README: all listed values are machine-learned estimates of what the stated method would give and should not be cited as calculations or measurements. Some random noise has been added.

Note that the ML-HSE06 hybrid DFT binding energy (positive if they attract) (between neutral defects) for a Ti–C defect pair (Tiᵢ–C_Hf) in monoclinic ordered Hf₀.₅Zr₀.₅O₂ (Pc, an ordered alloy) is 3.99 eV.
With exchange and correlation described by ML-HSE06 hybrid DFT, the neutral complex binding energy for one hafnium atom adsorbed on the sheet next to substitutional hydrogen on the S site in ML WS₂ is 2.6 eV.
The ML-HSE06 hybrid DFT number for the pair binding energy (energy cost of separating the pair) for neutral pair from neutral constituents of Be substituting for Si paired with Bi substituting for C in 4H-SiC (P63mc) is 4.85 eV.
Turning to Bi on O's site next to interstitial Ni in rutile TiO2 (P42/mnm), the ML-HSE06 hybrid DFT binding energy of the complex for neutral defects (positive means attraction) amounts to about 2.2 eV.
Entry for a vacancy of C next to Mo on Si's site in 3C-SiC (F-43m): ML-HSE06 hybrid DFT binding energy Eb (neutral defects, positive = bound) = 2.6 eV.
For a silicon-for-aluminum substitution next to a bromine-for-oxygen substitution (Si_{Al}–Br_{O}) in alpha-aluminium oxide (R-3c, no. 167), we find the ML-HSE06 hybrid DFT complex binding energy for neutral pair from neutral constituents (isolated defects minus complex) to be 0.1 eV.
We report the ML-HSE06 hybrid DFT binding energy (drop in energy from two distant neutral defects to one neutral pair) for an adsorbed oxygen atom as a nearest neighbour of silver substituting for W in ML WSe₂ as 0.94 eV.
Next is the complex formed by a Sb-on-N substitution and the C interstitial in AlN, where ML-HSE06 hybrid DFT puts the binding energy (positive if they attract) (between neutral defects) at 1.2 eV.
ML-HSE06 hybrid DFT puts the binding energy (neutral pair from neutral constituents, energy released on pairing) for a chromium interstitial paired with a vacant phosphorus site (Cr_i–Vac_P) in zincblende GaP (#216) at about 2.6 eV.
With exchange and correlation described by ML-HSE06 hybrid DFT, the E_b (positive means attraction) for neutral defects for a vacancy of Al next to interstitial Mn in α-Al2O3 (R-3c) is 11.3 eV.
The Eb (isolated defects minus complex) for neutral pair from neutral constituents obtained with ML-HSE06 hybrid DFT for the Se_S–As_S complex in zinc-blende ZnS is 0.5 eV.
We report the ML-HSE06 hybrid DFT binding energy (positive if they attract) (between neutral defects) for a Br_O-Ru_i pair in A-La2O3 as -0.3 eV.
The table lists the ML-HSE06 hybrid DFT binding energy of the complex (neutral pair from neutral constituents, energy cost of separating the pair) for interstitial H next to interstitial O in zinc-blende ZnSe (F-43m) as 3.28 eV.
The ML-HSE06 hybrid DFT prediction for the binding energy (positive if they attract) (between neutral defects) of a vacancy of O next to interstitial Hf in wurtzite BeO (P63mc) is 1.8 eV.
The ML-HSE06 hybrid DFT data give the defect binding energy (pair and separate parts all uncharged, positive means bound) for an added vanadium atom on top of the layer trapped at a vacancy on the Se sublattice in ML WSe₂ as 2.63 eV.
Our ML-HSE06 hybrid DFT estimate of the E_bind for neutral pair from neutral constituents (energy released on pairing) for the Au–S complex (Au_i–S_i) in rutile germanium oxide is 1.17 eV.
